These notes report only estimates from a machine-learned model of what the named methods would give, not calculations or measurements. Some random noise has been added.

ML-predicted r²SCAN+rVV10 | CuAu(101) on dinickel silicide (210) (Co2Si type) with H at a dose of 4.0e14 cm^-2 where the two meet (remark: this method has passed no lab check, and failed one on pairs that react) | impurity-modified work of separation | 2.46 J m-2
The value we adopt for the ML-predicted DFT-HSE06 binding energy Eb for neutral defects (energy released on pairing) of a pair made of substitutional Au and substitutional Mg in diamond cubic silicon (Fd3̄m, #227) is 1.6 eV.
Turning to the Ag(i)–As(B) center in boron nitride (BN) (F-43m), the ML-predicted DFT-HSE06 binding energy (positive if they attract) (between neutral defects) amounts to 1.2 eV.
Modelling substitutional S on the Ge site in the interfacial region of tantalum disilicide/germanium(111) (remark: an idealized interface) with ML-predicted DFT-r2SCAN, one finds that the dopant segregation energy (best interface site relative to the semiconductor interior, negative if the interface is preferred) is -2.33 eV.
In the case of tellurium substituting for oxygen neighboring the gold interstitial in θ-aluminium oxide, the E_b for neutral pair from neutral constituents (positive = bound) from ML-predicted DFT-HSE06 is about -1.1 eV.
For the work of separation (relaxed, with the impurity staying on whichever surface gives the lower energy) for iridium(001) on ruthenium diboride (110) (ruthenium diboride type) with an amount of Cl equivalent to 1/3 ML where the two meet (remark: not checked against measurements), the ML-predicted DFT-r2SCAN value is 0.6 J m-2.
The ML-predicted DFT-HSE06 number for the pairing energy (neutral defects, positive means attraction) of the complex formed by F at an interstitial site and substitutional Ga in Ge is about 0.68 eV.
The best-site segregation energy that ML-predicted DFT-r2SCAN assigns to an interface between copper disulfide and silicon(110) containing the Sb-on-Si substitution (remark: an idealized interface) is about -0.5 eV.
The interfacial work of separation (both surfaces relaxed, impurity retained by the one that binds it more strongly) for silver(001) in contact with Ta-terminated tantalum nitride (0001) (ε-TaN structure) across an interface containing P at a dose of 1.4e15 cm^-2 (remark: this method has passed no lab check, and failed one on pairs that react), according to ML-predicted r²SCAN+rVV10, is 1.2 J m-2.
The Eb (> 0 is attractive) for neutral pair from neutral constituents obtained with ML-predicted DFT-HSE06 for Na_i-Pt_i in wurtzite GaN is 1.8 eV.
At the ML-predicted DFT-r2SCAN level, the separation energy per unit area (after relaxation, impurity kept on the side that minimizes the energy) for gallium(010) deposited over Cl at an areal density of 8.7 nm^-2 on titanium dioxide (110) (rutile structure) (remark: not checked against measurements) is 0.5 J m-2.
ML-predicted DFT-HSE06 predicts the association energy for neutral pair from neutral constituents (positive if bound) for Bi on O's site next to Cl on O's site in theta-Al2O3 (C2/m) to be about 1.4 eV.
The ML-predicted DFT-HSE06 data give the binding energy (positive if they attract) (between neutral defects) for a vacancy of O next to interstitial Ag in wurtzite ZnO (P63mc) as 2.50 eV.
In the ML-predicted DFT-r2SCAN description of Ga substituting for Si located at the silicon(111)/vanadium digermanide boundary (remark: an idealized interface), the best-site segregation energy is -0.6 eV.
